Machine-learning estimates, not calculations

YSi(001) (Cmcm) grown on Mo(110) (Im-3m) by ML-r²SCAN+rVV10 → work of separation W_sep 3.05 J m-2
AlN(0001)B (P6_3mc) grown on AgScO2(0001) (R-3m) by ML-r²SCAN+rVV10 → work of separation W_sep 2.85 J m-2
Ta2C(01-11) (P-3m1) grown on LaGaO3(110) (Pnma) by ML-r²SCAN+rVV10 (remark: this method failed a lab check: work of separation) → work of separation W_sep 2 J m-2
Cmcm ZrSi2(001) on Fm-3m MgSe(100) by ML-r²SCAN+rVV10 (remark: this method failed a lab check: work of separation) → work of separation W_sep 0.8 J m-2
I4/mcm TiSb2(101) on P42/m PdS(110) by ML-r²SCAN+rVV10 (remark: this method failed a lab check: work of separation) → work of separation W_sep 1.55 J m-2
AlTi4N3(0001) (P6_3/mmc) grown on LiPd(10-10) (P-6m2) by ML-r²SCAN+rVV10 → work of separation W_sep 4.07 J m-2
YZn(111) (Pm-3m) grown on TiRu(111) (Pm-3m) by ML-r²SCAN+rVV10 → work of separation W_sep 3.83 J m-2
Pd3Sn(111) (Pm-3m) grown on SrCl2(111) (Fm-3m) by ML-r²SCAN+rVV10 (remark: this method failed a lab check: work of separation) → work of separation W_sep 0.46 J m-2
V2O5(001) (P2_1/m) grown on ThSiO4(100) (I4_1/amd) by ML-r²SCAN+rVV10 → work of separation W_sep 0.7 J m-2
MgB2(10-10) (P6/mmm) grown on CaTi2O4(010) (Cmcm) by ML-r²SCAN+rVV10 → work of separation W_sep 3.51 J m-2
Fm-3m Pt(100) on P6222 NbSi2(0001) by ML-r²SCAN+rVV10 → work of separation W_sep 5.07 J m-2
RuO2(110) (rutile type) with a TiN(001) overlayer by ML-r²SCAN+rVV10 (remark: this method has passed no lab check, and failed one on pairs that react) → work of separation W_sep 2.69 J m-2
YPo(100) (Fm-3m) grown on Mg2NF(001) (I4_1/amd) by ML-r²SCAN+rVV10 (remark: this method failed a lab check: work of separation) → work of separation W_sep 0.71 J m-2
LaInO3(100) (orthorhombic perovskite type) with a Pt3Sn(111) overlayer by ML-r²SCAN+rVV10 (remark: this method failed a lab check: a work of adhesion's change between two substrates) → work of separation W_sep 1.43 J m-2
Rb2PtCl6(111) (Fm-3m) grown on InN(0001)A (P6_3mc) by ML-r²SCAN+rVV10 → work of separation W_sep 0.84 J m-2
ZnGeP2(110) (I-42d) grown on SiC2N4(110) (Pn-3m) by ML-r²SCAN+rVV10 → work of separation W_sep 0.38 J m-2
Nb5Ge3(110) (I4/mcm) grown on Ir(110) (Fm-3m) by ML-r²SCAN+rVV10 → work of separation W_sep 5.48 J m-2
NdB6(111) (Pm-3m) grown on Li2PdO2(011) (Immm) by ML-r²SCAN+rVV10 (remark: this method failed a lab check: work of separation) → work of separation W_sep 1.08 J m-2
Ru(10-11) (P6_3/mmc) grown on TiIr3(111) (Pm-3m) by ML-r²SCAN+rVV10 → work of separation W_sep 5.84 J m-2
ZrSi(210) (FeB type) with a Pd(111) overlayer by ML-r²SCAN+rVV10 (remark: this method has passed no lab check, and failed one on pairs that react) → work of separation W_sep 3.96 J m-2
WSi2(110) (I4/mmm) grown on Co2MnGa(110) (Fm-3m) by ML-r²SCAN+rVV10 → work of separation W_sep 4.19 J m-2
P63/mmc NiSb(10-11) on P21/m ZrTe3(001) by ML-r²SCAN+rVV10 → work of separation W_sep 1.39 J m-2
Nb3Au(110) (Pm-3n) grown on ThTe(110) (Pm-3m) by ML-r²SCAN+rVV10 → work of separation W_sep 2.63 J m-2
Pm-3m YMg(110) on P21/m Ir4Si5(001) by ML-r²SCAN+rVV10 → work of separation W_sep 3.16 J m-2